# Properties predicted by machine learning for real and hypothetical materials (not simulated directly)

formula	theory	remark	result
melt-quenched amorphous Si0.73Al0.23Y0.04O1.865	ML-DFT (r2SCAN)	a learned potential made the glass	predicted E_g including tail states 4.83 eV
interface between crystalline IrPt and a-ZrO2	ML-DFT (r2SCAN)	a learned potential made the glass; this method failed a lab check	effective work function 5.18 eV